Estimates for ideal, clean interfaces

orthorhombic BaH₂(001) on cubic Li₂S(111) | ML-r2SCAN+rVV10 | work of separation: 0.83 J/m²
Ti(0001) on MgCO3(10−14) (calcite structure) | ML-r2SCAN+rVV10 (remark: this method failed a lab check: a work of adhesion's change between two substrates) | work of separation: 1.6 J/m²
rhombohedral MgPdF₆(01-12) on orthorhombic CdP₂(010) | ML-r2SCAN+rVV10 | work of separation: 1.53 J/m²
hexagonal VP(10-10) on trigonal ZrS₂(0001) | ML-r2SCAN+rVV10 (remark: this method failed a lab check: work of separation) | work of separation: 0.54 J/m²
I4/mmm TiAl3(112) on Pna21 CdP2(010) | ML-r2SCAN+rVV10 (remark: this method failed a lab check: work of separation) | work of separation: 1.36 J/m²
orthorhombic CaAg(010) on hexagonal Ti(0001) | ML-r2SCAN+rVV10 | work of separation: 2.01 J/m²
tetragonal FePt(001) on tetragonal HfSiO₄(101) | ML-r2SCAN+rVV10 (remark: this method failed a lab check: work of separation) | work of separation: 1.68 J/m²
cubic Al(110) on tetragonal YB₄(100) | ML-r2SCAN+rVV10 | work of separation: 2.47 J/m²
La(001)/YF₃(001) (β-YF3 structure) interface | ML-r2SCAN+rVV10 (remark: this method failed a lab check: a work of adhesion's change between two substrates) | work of separation: 1.01 J/m²
rhombohedral Ba₂NF(0001) on TiO₂(101) [I4₁/amd] | ML-r2SCAN+rVV10 | work of separation: 1.12 J/m²
cubic LiCl(100) on orthorhombic BiGaO₃(100) | ML-r2SCAN+rVV10 | work of separation: 0.59 J/m²
P4/mmm BaNb4O6(001) on Pm-3m MgPd(110) | ML-r2SCAN+rVV10 | work of separation: 1.21 J/m²
cubic Cu₃Au(100) on cubic Ni(100) | ML-r2SCAN+rVV10 | work of separation: 3.99 J/m²
monoclinic Nb₆C₅(11-1) on hexagonal ZrB₂(11-20) | ML-r2SCAN+rVV10 | work of separation: 3.85 J/m²
orthorhombic NiB(111) on hexagonal Mo₂GaC(0001) | ML-r2SCAN+rVV10 | work of separation: 4.94 J/m²
orthorhombic ScSi(010) on orthorhombic Bi₂TeO₆(010) | ML-r2SCAN+rVV10 (remark: this method failed a lab check: work of separation) | work of separation: 3.1 J/m²
orthorhombic Cr₃C₂(001) on orthorhombic BaCO₃(101) | ML-r2SCAN+rVV10 (remark: this method failed a lab check: work of separation) | work of separation: 0.85 J/m²
Mg(0001)/Ta-terminated TaB₂(0001) (aluminium diboride structure) interface | ML-r2SCAN+rVV10 (remark: this method has passed no lab check, and failed one on pairs that react) | work of separation: 3.02 J/m²
cubic Nb₃Sn(110) on rhombohedral Mo₃Te₄(10-11) | ML-r2SCAN+rVV10 | work of separation: 2.34 J/m²
tetragonal Rb₂CaH₄(001) on tetragonal HgCdTe₂(100) [zincblende (110)] | ML-r2SCAN+rVV10 | work of separation: 0.32 J/m²
cubic Ag(110) on cubic RuS₂(100) | ML-r2SCAN+rVV10 (remark: this method failed a lab check: work of separation) | work of separation: 1.3 J/m²
hexagonal Co(10-10) on hexagonal BaAg₅(0001) | ML-r2SCAN+rVV10 | work of separation: 2.34 J/m²
hexagonal Sr(10-10) on cubic Li(111) | ML-r2SCAN+rVV10 | work of separation: 0.83 J/m²
Ba(110) on Mo-ended SrMoO3(001) (cubic perovskite structure) | ML-r2SCAN+rVV10 (remark: this method has passed no lab check, and failed one on pairs that react) | work of separation: 1.9 J/m²